Output of a DFT surrogate for possibly hypothetical materials (not calculations).

When Ga2Hf [P6222] is calculated with ML-DFT-r2SCAN, the −Re(ε)/Im(ε) at a wavelength of 633 nm is 0.0.

When Al3Si2Sb2 [C2/m] is calculated with ML-DFT-r2SCAN, the −Re(ε)/Im(ε) at a wavelength of 633 nm is 0.0.

We ran ML-DFT-r2SCAN on Mg20U3S6 [Fm-3m] and found that its −Re(ε)/Im(ε) at a wavelength of 633 nm is 0.3.

When Sr3Ga2Sn4Au2 [Imm2] is calculated with ML-DFT-r2SCAN, the −Re(ε)/Im(ε) at a wavelength of 633 nm is 0.0.

We ran ML-DFT-r2SCAN on Au42CuAl14Zr7La [R3m] and found that its −Re(ε)/Im(ε) at a wavelength of 633 nm is 0.3.

When Zn2CuLa [R3m] is calculated with ML-DFT-r2SCAN, the −Re(ε)/Im(ε) at a wavelength of 633 nm is 0.5.

We ran ML-r2SCAN+rVV10 on Ba3Sc6Nb3Bi7Pt4 [P4/mmm] and found that its −Re(ε)/Im(ε) at a wavelength of 633 nm is 0.0.

When Y2Al2Yb [P-3m1] is calculated with ML-r2SCAN+rVV10, the −Re(ε)/Im(ε) at a wavelength of 633 nm is 0.1.

We ran ML-DFT-r2SCAN on ZrNi7P2 [I-43m] and found that its −Re(ε)/Im(ε) at a wavelength of 633 nm is 0.1.

We ran ML-DFT-r2SCAN on AlHfMg14 [Amm2] and found that its −Re(ε)/Im(ε) at a wavelength of 633 nm is 1.3.

We ran ML-DFT-r2SCAN on Pt2USi2 [P4/nmm] and found that its −Re(ε)/Im(ε) at a wavelength of 633 nm is 0.0.

We ran ML-DFT-r2SCAN on Ir2Ag4Co13Hf2Nd6 [Cm] and found that its −Re(ε)/Im(ε) at a wavelength of 633 nm is 0.1.

When Ga3Rh2In4 [C2/m] is calculated with ML-DFT-r2SCAN, the −Re(ε)/Im(ε) at a wavelength of 633 nm is 0.2.

When FeAgTi [Imm2] is calculated with ML-DFT-r2SCAN, the −Re(ε)/Im(ε) at a wavelength of 633 nm is 0.0.

When Nb6CdTe8 [P-3] is calculated with ML-r2SCAN+rVV10, the −Re(ε)/Im(ε) at a wavelength of 633 nm is 0.0.

We ran ML-DFT-r2SCAN on CdCu2Ca5 [I4/mcm] and found that its −Re(ε)/Im(ε) at a wavelength of 633 nm is 1.5.

When Ca6AuSb2 [P-62m] is calculated with ML-r2SCAN+rVV10, the −Re(ε)/Im(ε) at a wavelength of 633 nm is 0.1.

When Co8Ru9Rh3 [P-42m] is calculated with ML-DFT-r2SCAN, the −Re(ε)/Im(ε) at a wavelength of 633 nm is 0.5.

We ran ML-DFT-r2SCAN on YSe [Fm-3m] and found that its −Re(ε)/Im(ε) at a wavelength of 633 nm is 3.0.

We ran ML-DFT-r2SCAN on Pd7As2Te [I4/mmm] and found that its −Re(ε)/Im(ε) at a wavelength of 633 nm is 0.3.

When La3CuGe [C2/m] is calculated with ML-DFT-r2SCAN, the −Re(ε)/Im(ε) at a wavelength of 633 nm is 0.1.

We ran ML-DFT-r2SCAN on AlW3V4 [P4/mmm] and found that its −Re(ε)/Im(ε) at a wavelength of 633 nm is 0.1.

When Pd2Y7P3S5 [P3m1] is calculated with ML-DFT-r2SCAN, the −Re(ε)/Im(ε) at a wavelength of 633 nm is 0.0.

When Sr2HfSn4As3 [P-4m2] is calculated with ML-DFT-r2SCAN, the −Re(ε)/Im(ε) at a wavelength of 633 nm is 0.0.